Cl22 Mo8 Sn5 (C2/m) by ML-r²SCAN => shear modulus G 5.8 GPa
In0.3125Ga0.6875As0.0625Sb0.9375/Al0.4375Ga0.5625Sb on AlAs0.55Sb0.45(001) by ML-HSE06 with spin–orbit coupling (remark: this method failed a lab check) => barrier height for electrons going from In₀.₃₁₂₅Ga₀.₆₈₇₅As₀.₀₆₂₅Sb₀.₉₃₇₅ to Al₀.₄₃₇₅Ga₀.₅₆₂₅Sb 0.26 eV
Cu2 In1 Zr1 (Pm), copper hopping between interstitial positions, path: the easiest by ML-r2SCAN on a learned potential's paths => migration energy 0.20 eV
Mg1 Se2 Te1(001) surface (P2₁/c) by ML-r2SCAN+rVV10 => VBM depth below vacuum 5.34 eV
Au5 Bi2 F21 (P1̄) by ML-r²SCAN => high-frequency dielectric constant ε_∞ (r2SCAN) 3.06
CuAlSn2O6 (P42/mnm) by ML-r2SCAN+rVV10 => formation energy -1.97 eV per atom
BaGe₀.₂₅Ti₀.₇₅O₃/KNbO₃, pseudomorphic on SrZrO₃(001) by an ML model of a dielectric-dependent hybrid with spin–orbit coupling (remark: this method failed a lab check) => barrier height for electrons going from BaTi₀.₇₅Ge₀.₂₅O₃ to KNbO₃ -0.40 eV
Ga2 Mg2 Ni3 (R3̄m), neutral vacancy on the magnesium sublattice (V_Mg), Mg-rich by ML-r²SCAN => E_f 1.69 eV
Fm-3m Rh(100) on I4/m Ba2CaWO6(110) by ML-r2SCAN+rVV10 with HSE06 band edges (remark: this method failed a lab check) => electron injection barrier 1.25 eV
Fe2 Ir1 Ni1(11̄0) surface (P1) by ML-r²SCAN => E_vac − E_F 4.77 eV
Cl4 Co3 O5 Si2 (P31m) by ML-HSE06 => predicted electronic band gap 4.26 eV
Bi1 P1 Sr2 Zn1 (P2₁/m), hydrogen interstitial (Hᵢ), in the growth that favours it most by ML-r2SCAN+rVV10 with HSE06 band edges (remark: further charges may be stable) => ΔH_f (E_F = E_VBM + E_g/2) 0.78 eV
Pt1 Sc2 Ti1 (P4₂/mmc) by ML-r²SCAN => formation energy -0.69 eV per atom
non-crystalline Se₆₀Sb₂₃Ge₁₀Te₇ by ML-r²SCAN (remark: a learned potential made the glass) => static relative permittivity ε_r 18.6
β-Ga₁.₅Al₀.₅O₃/β-AlGa₀.₅In₀.₅O₃, pseudomorphic on β-Al₀.₇₅In₀.₂₅GaO₃(010) by an ML model of a dielectric-dependent hybrid with spin–orbit coupling (remark: this method failed a lab check) => barrier height for holes going from β-Al₀.₅Ga₁.₅O₃ to β-AlIn₀.₅Ga₀.₅O₃ 0.11 eV
largely disordered YZn gate on a-ZrO₂ by ML-r²SCAN (remark: a learned potential made the glass) => work of separation W_sep without relaxation 4.20 J m⁻²